Estimates from a network trained on simulations for materials that may not exist.

ML-DFT (r2SCAN) gives orthorhombic Eu$_{3}$Ag in Pnma a net magnetic moment of 2.340 μB/atom.